Formula & Space group & Theory & Spin-splitting energy ΔE (VB) [meV] \\
\hline
La$_{6}$RhBr$_{11}$ & C2/m, no. 12 & ML-r2SCAN + SOC & 0.00 \\
Sr$_{4}$Nb$_{2}$O$_{9}$ & P2$_{1}$/c, no. 14 & ML-r2SCAN + SOC & 0.00 \\
Sr$_{2}$LaNbO$_{6}$ & C2/m, no. 12 & ML-r2SCAN + SOC & 0.00 \\
C$_{7}$H$_{6}$Ti$_{2}$ & P2$_{1}$, no. 4 & ML-r2SCAN + SOC & 0.41 \\